compound	symmetry	theory	electrical resistivity at 300 K [micro-ohm cm]
LiHf4Ag7As8	I41/amd	ML-r²SCAN	60